Q: What does ML-r²SCAN give for scandium in copper at 900 K?
A: The free energy of segregation to grain boundaries is -0.8 eV.

Task: estimate the ML-r²SCAN result for the La impurity in HCP Co at T = 800 K.
Answer: free energy of segregation to grain boundaries -1.8 eV

Task: estimate the ML-r²SCAN result for niobium in cobalt at 500 K.
Answer: free energy of segregation to grain boundaries -0.6 eV

Task: estimate the ML-r²SCAN result for manganese in iridium at 500 K.
Answer: free energy of segregation to grain boundaries -0.2 eV